Surrogate-model predictions

At the surrogate HSE level, S on O's site next to interstitial F in alpha-quartz SiO2 (P3221) shows a binding energy of the complex (neutral pair from neutral constituents, energy cost of separating the pair) of 1.96 eV.

At the ML-predicted HSE level, a pair made of substitutional Mn on the Al site and substitutional Na on the Al site in aluminum nitride (AlN) shows a binding energy of the complex ((Mn_Al–Na_Al)⁰ from Mn_Al⁺¹ + Na_Al⁻¹, energy cost of separating the pair) of 1.51 eV.

According to ML-HSE, a pair made of substitutional F on the O site and a Mn interstitial defect in rutile germanium dioxide has a binding energy of the complex ((F_O–Mn_i)⁰ from F_O⁺¹ + Mn_i⁰ + e⁻, energy cost of separating the pair) of 0.33 eV.

According to ML-HSE, a pair made of substitutional Ta on the Hf site and substitutional Ti on the Zr site in HZO (HfZrO4) (Pc, #7) (alloy in an ordered configuration) has a binding energy of the complex ((Ta_Hf–Ti_Zr)⁻⁵ from Ta_Hf⁻³ + Ti_Zr⁻², energy cost of separating the pair) of -0.55 eV.

At the ML-estimated HSE level, Nb on Ga's site next to interstitial K in β-Ga2O3 (C2/m) shows a binding energy of the complex (neutral pair from neutral constituents, energy cost of separating the pair) of 0.11 eV.

At the ML-predicted HSE level, a pair made of substitutional Si on the In site and a Co interstitial defect in CuAu-I ordered InGaAs2 (alloy in an ordered configuration) shows a binding energy of the complex (Fermi level in the middle of the gap, energy cost of separating the pair) of -0.31 eV.

According to ML-HSE, a pair made of substitutional W on the Zr site and substitutional Y on the Zr site in monoclinic zirconia has a binding energy of the complex (neutral pair from neutral constituents, energy cost of separating the pair) of 3.36 eV.

According to ML-HSE, a pair made of substitutional P on the C site and a Ni interstitial defect in 4H-silicon carbide has a binding energy of the complex ((P_C–Ni_i)⁺² from P_C⁺¹ + Ni_i⁺¹, energy cost of separating the pair) of -0.39 eV.

According to estimated HSE, a pair made of substitutional Ca on the Ga site and substitutional Cu on the Ga site in gallium nitride (GaN) has a binding energy of the complex ((Ca_Ga–Cu_Ga)⁺¹ from Ca_Ga⁺¹ + Cu_Ga⁰, energy cost of separating the pair) of 0.74 eV.

According to ML-estimated HSE, a pair made of substitutional S on the O site and a Li interstitial defect in cubic yttrium oxide has a binding energy of the complex (neutral pair from neutral constituents, energy cost of separating the pair) of 0.3 eV.

According to ML-predicted HSE, a pair made of substitutional P on the Ge site and a Co interstitial defect in zinc-blende SiGe (alloy in an ordered configuration) has a binding energy of the complex (Fermi level at the conduction band minimum, energy cost of separating the pair) of 0.34 eV.

According to ML-HSE, Be on In's site next to Ge on In's site in bixbyite In2O3 (Ia-3) has a binding energy of the complex (Fermi level at the conduction band minimum, energy cost of separating the pair) of 0.44 eV.

According to estimated HSE, O on N's site next to interstitial Mn in BN (F-43m) has a binding energy of the complex (Fermi level in the middle of the gap, energy cost of separating the pair) of -0.48 eV.

According to ML-HSE, a pair made of antisite As on the Ga sublattice and substitutional Ca on the Ga site in gallium arsenide (GaAs) has a binding energy of the complex (Fermi level at the conduction band minimum, energy cost of separating the pair) of 0.17 eV.

According to estimated HSE, a pair made of substitutional Li on the Ti site and a C interstitial defect in rutile titanium dioxide (P4_2/mnm, #136) has a binding energy of the complex (neutral pair from neutral constituents, energy cost of separating the pair) of 6.4 eV.

According to surrogate HSE, a pair made of substitutional La on the Al site and antisite O on the Al sublattice in alpha-alumina (R-3c, #167) has a binding energy of the complex (Fermi level at the valence band maximum, energy cost of separating the pair) of 0.27 eV.